Cr4SbSn [P4/mcc] by ML-DFT-r2SCAN => intensity reflection coefficient at 450 nm 46.7 %
SnCo2 [Pnma] by ML-DFT-r2SCAN => intensity reflection coefficient at 450 nm 46.1 %